- aluminum tantalum scandium oxide glass (Al₀.₆₈Ta₀.₂₄Sc₀.₀₈O₁.₇₄): ML-r²SCAN (remark: a learned potential made the glass) predicted band gap including tail states 3.95 eV
- As-Te-Si glass (46 at.% Te and 6 at.% Si, balance As): ML-HSE06 (remark: a learned potential made the glass) predicted E_gap (excl. tail states) 1.44 eV
- S-Ge-Se glass (34 at.% Ge and 31 at.% Se, balance S): ML-HSE06 (remark: a learned potential made the glass) predicted E_gap (excl. tail states) 2.52 eV
- Si-S-Sb glass (37 at.% S and 19 at.% Sb, balance Si): ML-HSE06 (remark: a learned potential made the glass) predicted E_gap (excl. tail states) 1.99 eV
- Se-Ge-Si-Ga glass (24 at.% Ge, 12 at.% Si and 7 at.% Ga, balance Se): ML-HSE06 (remark: a learned potential made the glass) predicted E_gap (excl. tail states) 2.27 eV
- tantalum silicon scandium oxide glass (Ta₀.₆Si₀.₂₄Sc₀.₁₆O₂.₂₂): ML-r²SCAN (remark: a learned potential made the glass) predicted band gap including tail states 3.78 eV
- ScSiON glass (20.5 at.% Sc, 19.7 at.% Si, 38.8 at.% O and 20.9 at.% N): ML-r²SCAN (remark: a learned potential made the glass) predicted band gap including tail states 3.09 eV
- amorphous Ge–Sc–O (21.1 at.% Ge, 14.7 at.% Sc and 64.2 at.% O): ML-r²SCAN (remark: a learned potential made the glass) predicted band gap including tail states 3.78 eV
- Se-Ge-Te-As glass (29 at.% Ge, 13 at.% Te and 9 at.% As, balance Se): ML-HSE06 (remark: a learned potential made the glass) predicted E_gap (excl. tail states) 1.87 eV
- germanium tantalum oxide glass (Ge₀.₉₄Ta₀.₀₆O₂.₀₃): ML-r²SCAN (remark: a learned potential made the glass) predicted band gap including tail states 3.85 eV
- Ge-Se-Si-Te glass (26 at.% Se, 18 at.% Si and 11 at.% Te, balance Ge): ML-r²SCAN+D3 (remark: a learned potential made the glass) predicted E_gap (excl. tail states) 1.28 eV
- Te-As-S glass (25 at.% As and 14 at.% S, balance Te): ML-r²SCAN+D3 (remark: a learned potential made the glass) predicted E_gap (excl. tail states) 1.04 eV
- amorphous Ge46Te54: ML-r²SCAN+D3 (remark: a learned potential made the glass) predicted E_gap (excl. tail states) 0.95 eV
- Te-As-S-Ge glass (23 at.% As, 16 at.% S and 13 at.% Ge, balance Te): ML-r²SCAN+D3 (remark: a learned potential made the glass) predicted E_gap (excl. tail states) 1.16 eV
- Se-Si glass (28 at.% Si, balance Se): ML-r²SCAN+D3 (remark: a learned potential made the glass) predicted E_gap (excl. tail states) 2.25 eV
- aluminum titanium oxide glass (Al₀.₇Ti₀.₃O₁.₆₅): ML-r²SCAN (remark: a learned potential made the glass) predicted band gap including tail states 3.13 eV
- TaSiON glass (18.9 at.% Ta, 12.6 at.% Si, 61 at.% O and 7.5 at.% N): ML-r²SCAN (remark: a learned potential made the glass) predicted band gap including tail states 3.04 eV
- amorphous Si87La7Ti6 oxynitride with 10% N: ML-r²SCAN (remark: a learned potential made the glass) predicted band gap including tail states 2.76 eV
- SiLaTiON glass (20.3 at.% Si, 17.9 at.% La, 1.6 at.% Ti, 39.1 at.% O and 21.1 at.% N): ML-r²SCAN (remark: a learned potential made the glass) predicted band gap including tail states 2.82 eV
- S-Se-Ga glass (30 at.% Se and 23 at.% Ga, balance S): ML-HSE06 (remark: a learned potential made the glass) predicted E_gap (excl. tail states) 1.95 eV
- Se-Ge-Te-Ga glass (23 at.% Ge, 18 at.% Te and 14 at.% Ga, balance Se): ML-r²SCAN+D3 (remark: a learned potential made the glass) predicted E_gap (excl. tail states) 1.38 eV
- Si-Ti-O glass (cation ratio Si:Ti = 71:29): ML-HSE06 (remark: a learned potential made the glass) predicted band gap including tail states 4.87 eV
- magnesium germanium titanium oxide glass (Mg₀.₅₅Ge₀.₄₁Ti₀.₀₄O₁.₄₅): ML-HSE06 (remark: a learned potential made the glass) predicted band gap including tail states 4.60 eV
- amorphous La54Al41Y5 oxide: ML-r²SCAN (remark: a learned potential made the glass) predicted band gap including tail states 4.03 eV